According to ML-DFT-r2SCAN, La3Sn7 on 3C-SiC(110) has an interface energy of 1.99 J/m².
According to ML-DFT-r2SCAN, a HfN/CdTe(110) Schottky junction has an interface energy of 1.10 J/m².
At the ML-DFT-r2SCAN level, Yb on 4H-SiC(0001) shows an interface energy of 1.08 J/m².
According to ML-DFT-r2SCAN, a TiSb$_2$/β-Ga$_2$O$_3$(100) Schottky junction has an interface energy of -1.31 J/m².
According to ML-DFT-r2SCAN, an ErAu$_2$/GaAs(001) Schottky junction has an interface energy of 0.37 J/m².
According to ML-DFT-r2SCAN, RuAl on ZnS(110) has an interface energy of 1.08 J/m².
At the ML-DFT-r2SCAN level, a EuSi$_2$/α-Ga$_2$O$_3$(0001) Schottky junction shows an interface energy of -3.41 J/m².
According to ML-DFT-r2SCAN, a ZrAl$_3$/Ga$_2$AsSb(001) Schottky junction has an interface energy of 0.87 J/m².
According to ML-DFT-r2SCAN, an YSb/Si(110) Schottky junction, with segregated Se has an interface energy of 0.66 J/m².
At the ML-DFT-r2SCAN level, a PtIn$_2$/In$_2$AsP(001) Schottky junction shows an interface energy of 0.91 J/m².
According to ML-DFT-r2SCAN, a ZrRu$_2$/Si(111) Schottky junction, with segregated S has an interface energy of -0.57 J/m².
At the ML-DFT-r2SCAN level, a Mg$_2$Au/Si(001) Schottky junction shows an interface energy of 0.87 J/m².
At the ML-DFT-r2SCAN level, a VCoSi/diamond(111) Schottky junction shows an interface energy of 3.86 J/m².
At the ML-DFT-r2SCAN level, a MoNi$_3$/CdSe(0001) Schottky junction shows an interface energy of 1.14 J/m².
According to ML-DFT-r2SCAN, a PtGe$_2$/Si(111) Schottky junction, with segregated O has an interface energy of -0.65 J/m².
According to ML-DFT-r2SCAN, Hf5Sn3 on CdSe(0001) has an interface energy of -0.36 J/m².